Crystal & Symmetry & Case & Theory & Remark & Result \\
\hline
LiLaO₂ & I4̄2d, no. 122 & La self-interstitial & ML-DD-RSH-CAM & further charges may be stable & (0/1−) acceptor level above the valence band 5.99 eV \\
Be₃Cu₆Ge₃Te₄Se₈ & P1̄, no. 2 & - & ML-LDA & - & modulus of rigidity 30.7 GPa \\
Pt(111) on Si2N2O(010) (sinoite structure) & - & - & ML-r2SCAN+rVV10 with HSE06 band edges & - & Schottky barrier height for electrons 4.69 eV \\
amorphous Ta71Si29 oxynitride with 28% N & - & - & ML-r2SCAN+rVV10 & a learned potential made the glass & volumetric mass density 6.88 g/cm3 \\
I4/mmm K2MgH4(001) on P-4m2 AlGaAs2(100) [zincblende (110)] & - & - & ML-r2SCAN+rVV10 with HSE06 band edges & - & valence band offset Ev(K₂MgH₄) − Ev(AlGaAs₂) -0.89 eV \\
RuSn₂Te₆ & P3̄1m, no. 162 & - & ML-r2SCAN+rVV10 & - & bulk elastic modulus 35.3 GPa \\
AcZn4BS2O5 & C2/c & O vacancy & ML-r2SCAN with HSE06 band edges & further charges may be stable & (0/1−) acceptor level above the valence band 3.47 eV \\
InSnF7 & P21/c & (011) surface, from the bulk band edges & ML-HSE06 & - & ionization potential (IP) 12.06 eV \\